* Rh(111)/BaO-terminated BaSnO3(001): ML-r²SCAN+rVV10 with HSE06 band edges electron Schottky barrier 0.06 eV
* P63/mmc Zn(0001) deposited on Pnma Sb2Se3(100), fit 3: ML-r²SCAN+rVV10 with HSE06 band edges (remark: this method failed a lab check) electron Schottky barrier 0.14 eV